Rough figures, taken from calculations and perturbed at random.

If approximate DFT-r2SCAN is used for an interstitial chlorine atom at the interface of Al0.25Ga0.75As grown on (001)-oriented GaAs (1.56·10¹⁴ at./cm²), the resulting shift of the band offsets (Al0.25Ga0.75As less GaAs) is 0.05 eV.
Turning to Mn migration by the interstitial mechanism in Cu2O (Pn-3m, cuprite, charge +1, unpaired electrons: 4) (remark: In r2SCAN a form with the displaced host atom further from the guest, or the host further rearranged, lies up to 0.3 eV below the lowest compact form), the approximate DFT-r2SCAN migration barrier (in all three dimensions) amounts to 0.92 eV.
We consider the aluminum–aluminum complex (Al_Ge–Al_Ge) in α-quartz GeO2 (remark: the host may rearrange around Al_Ge–Al_Ge(0)), for which the approximate DFT-HSE06 metastable transition level below conduction band (0/-1) is about 4.12 eV.
The approximate r2SCAN+rVV10 with HSE06 band edges number for the electron barrier from the lower sheet into the upper of a vertical GeSe/Sb2Te2Se heterostructure of monolayers is about 1.2 eV.
We report the approximate DFT-r2SCAN transition level above valence band (0/-1) for the yttrium–vacancy complex (Y_Al–V_Al) in alpha-Al2O3 (remark: Y_Al–v_Al can rearrange into a lower defect) as 0.4 eV.
The entry for the Br interstitial at the interface between Ge and the Si(111) substrate (1.95·10¹⁴ at./cm²) (remark: another sort of site lies lower) records the approximate DFT-HSE06 segregation energy (from the interior of Ge) as 0.05 eV.
